These calculated values have been blurred a little, so none is exact

Calculations on Be on Al's site next to a vacancy of N in wurtzite AlN (P63mc) with approximate DFT-HSE06 yield a binding energy of the complex (energy released on pairing) for neutral pair from neutral constituents of 4.38 eV.
Calculations on Mn on Ga's site next to Zn on Ga's site in wurtzite GaN (P63mc) with approximate DFT-HSE06 yield a binding energy of the complex (energy released on pairing) for (Mn_Ga–Zn_Ga)′′ formed from Mn_Ga′ + Zn_Ga′ of 0.07 eV.
Calculations on the As_Si–As_Si complex in diamond cubic Si (Fd-3m, #227) with approximate DFT-HSE06 yield a binding energy of the complex (energy released on pairing) for neutral pair from neutral constituents of 0.11 eV.
With approximate DFT-HSE06, we obtain for the Cl_C–Ga_Si complex in 4H-SiC a binding energy of the complex (energy released on pairing) for (Cl_C–Ga_Si)′′ formed from Cl_C′ + Ga_Si′ of 0.36 eV.
With approximate DFT-HSE06, we obtain for the N_O–V_Zn complex in zincite (ZnO) (remark: N_O–v_Zn(+3) can rearrange into a lower defect; N_O–v_Zn can rearrange into a lower defect; the host may rearrange around N_O(+3)) a binding energy of the complex (energy released on pairing) for (N_O–V_Zn)••• formed from N_O••• + V_Zn× of 5.02 eV.
With approximate DFT-HSE06, we obtain for the Ti_Hf–Y_Hf complex in o-HfO2 (Pca21, #29) a binding energy of the complex (energy released on pairing) for neutral pair from neutral constituents of 0.3 eV.
Calculations on Si on Ga's site next to a vacancy of O in InGaZnO4 (P2/m) (an ordered alloy) with approximate DFT-HSE06 yield a binding energy of the complex (energy released on pairing) for (Si_Ga–V_O)• formed from Si_Ga• + V_O× of 0.17 eV.
With approximate DFT-HSE06, we obtain for the Cl_O–Cl_O complex in monoclinic Ga2O3 a binding energy of the complex (energy released on pairing) for neutral pair from neutral constituents of -0.34 eV.
With approximate DFT-HSE06, we obtain for the N_C–V_C complex in C (Fd-3m, #227) a binding energy of the complex (energy released on pairing) for (N_C–V_C)′′ formed from N_C′ + V_C′ of 3.87 eV.
With approximate DFT-HSE06, we obtain for the O_P–V_P complex in zinc blende InP (F-43m, #216) (remark: the host may rearrange around O_P–v_P(0)) a binding energy of the complex (energy released on pairing) for neutral pair from neutral constituents of 1.07 eV.
With approximate DFT-HSE06, we obtain for the La_Hf–Ti_Hf complex in ordered Hf0.5Zr0.5O2 (Pc, #7) (atomically ordered alloy) (remark: the host may rearrange around La_Hf–Ti_Hf(+1); the host may rearrange around La_Hf(+1)) a binding energy of the complex (energy released on pairing) for (La_Hf–Ti_Hf)• formed from La_Hf• + Ti_Hf× of 0.15 eV.
Calculations on Al on Si's site next to N on O's site in Si2N2O (Cmc21) with approximate DFT-HSE06 yield a binding energy of the complex (energy released on pairing) for Fermi level at the valence band maximum of 0.17 eV.
With approximate DFT-HSE06, we obtain for Zn on Sn's site next to Zn on Sn's site in rutile SnO2 (P42/mnm) (remark: the host may rearrange around Zn_Sn–Zn_Sn(+2)) a binding energy of the complex (energy released on pairing) for (Zn_Sn–Zn_Sn)•• formed from Zn_Sn• + Zn_Sn• of 0.9 eV.
Calculations on the B_Ga–C_As complex in zinc blende GaAs (F-43m, #216) with approximate DFT-HSE06 yield a binding energy of the complex (energy released on pairing) for Fermi level in the middle of the gap of -0.26 eV.
Calculations on Ge on In's site next to Zr on In's site in bixbyite In2O3 (Ia-3) with approximate DFT-HSE06 yield a binding energy of the complex (energy released on pairing) for neutral pair from neutral constituents of -0.38 eV.
Calculations on the V_B–H_i complex in zinc blende BN with approximate DFT-HSE06 yield a binding energy of the complex (energy released on pairing) for (V_B–H_i)′ formed from V_B′′ + H_i• of 6.29 eV.
Calculations on the Al_Si–V_O complex in α-quartz SiO2 with approximate DFT-HSE06 yield a binding energy of the complex (energy released on pairing) for neutral pair from neutral constituents of 2.09 eV.
Calculations on the Si_Zr–Ti_Zr complex in m-ZrO2 with approximate DFT-HSE06 (remark: some electrons of Si_Zr–Ti_Zr(-3) may be the host's own; some electrons of Si_Zr(-2) may be the host's own) yield a binding energy of the complex (energy released on pairing) for (Si_Zr–Ti_Zr)′′′ formed from Si_Zr′′ + Ti_Zr′ of -0.24 eV.
Calculations on the La_Sr–Nb_Ti complex in antiferrodistortive TiSrO3 with approximate DFT-HSE06 (remark: sensitive to the host's soft mode; the perfect host can distort, which the reference lacks) yield a binding energy of the complex (energy released on pairing) for neutral pair from neutral constituents of -0.15 eV.
Calculations on the Cl_S–F_S complex in 2H-MoS2 with approximate DFT-HSE06 (remark: Cl_S–F_S(+2) has its parts in two layers) yield a binding energy of the complex (energy released on pairing) for (Cl_S–F_S)•• formed from Cl_S• + F_S• of -0.1 eV.
Calculations on the V_As–H_i complex in cubic BAs with approximate DFT-HSE06 (remark: v_As–H_i(-1) can rearrange into a lower defect; v_As–H_i can rearrange into a lower defect; v_As(0) can rearrange into a lower defect) yield a binding energy of the complex (energy released on pairing) for (V_As–H_i)′ formed from V_As× + H_i′ of 4.11 eV.
With approximate DFT-HSE06, we obtain for F on O's site next to Y on Sn's site in alpha-SnO (P4/nmm) (remark: F_O–Y_Sn(0) has rearranged away from the named sites) a binding energy of the complex (energy released on pairing) for neutral pair from neutral constituents of 0.58 eV.
Calculations on the B_Be–Li_Be complex in wurtzite BeO with approximate DFT-HSE06 (remark: B_Be–Li_Be(-6) can rearrange into a lower defect; some electrons of B_Be–Li_Be(-6) may be the host's own; B_Be–Li_Be(-6) may not be converged; B_Be(-4) can rearrange into a lower defect; B_Be(-4) may not be converged) yield a binding energy of the complex (energy released on pairing) for Fermi level at the conduction band minimum of -2.5 eV.
With approximate DFT-HSE06, we obtain for Si on La's site next to Si on La's site in hexagonal La2O3 (P-3m1) a binding energy of the complex (energy released on pairing) for neutral pair from neutral constituents of 0.93 eV.